Learned estimates of DFT results for known or invented materials

With ML-r2SCAN with HSE06 band edges, we obtain for the K self-interstitial in KInSe2 (space group I-42d) (optimal growth conditions for forming the defect) (remark: further charges may be stable) a formation energy with Fermi level at valence band top (charge 0) of 1.65 eV. Calculations on YCaLa2Ni (space group P4/mmm) with ML-DFT-r2SCAN yield a permittivity at 633 nm (ε2) of 15.5.